# Values estimated by a neural network for real and hypothetical materials (not simulated directly)

1. Ba2TeF2 in I4/mmm, No. 139: ML-r2SCAN, averaged at 300 K, over all directions mean hole effective mass mh* 0.8 m₀